ML estimates for known or invented materials:

compound & symmetry & theory & result \\
\hline
tetragonal Y$_4$AsS$_3$ & #139 & ML-r²SCAN & interband ε2 (3 eV) 1.92 \\
tetragonal MgMoPt$_2$ & #123 & ML-r²SCAN & width of hyperbolic range 0.000 eV \\
tetragonal Ca$_2$MgIn$_2$ & #127 & ML-r²SCAN & absorption of a small sphere in water (700 to 1350 nm) 4.84 μm²/μm³ \\
K7CaCu4Se2S4 & R-3c & ML-r2SCAN+rVV10 & cohesive energy with spin-orbit coupling 3.39 eV/atom \\